orthorhombic As1 S2 Sc4 [Cmcm] was studied in ML-DFT (r2SCAN) (remark: without LO-TO splitting), where its highest optical phonon frequency at Γ equals 368 cm⁻¹. cubic K1 Na1 O6 Tc2 [Fm-3m] was studied in ML-PBEsol+U (remark: without LO-TO splitting), where its highest optical phonon frequency at Γ equals 722 cm⁻¹. monoclinic C8 F7 N1 Sn8 [C2/m] was studied in ML-DFT (r2SCAN) (remark: without LO-TO splitting), where its highest optical phonon frequency at Γ equals 1810 cm⁻¹. tetragonal Ag1 In4 Sr5 [P4/mmm] was studied in ML-DFT (r2SCAN) (remark: without LO-TO splitting), where its highest optical phonon frequency at Γ equals 137 cm⁻¹.